# A fitted model's guesses for possibly hypothetical materials

Compound; Symmetry; System; Functional; Work function [eV]
hexagonal Zn₂Pt₅Ti; P6₃/mmc; (0001) face; ML-DFT (PBEsol); 5.06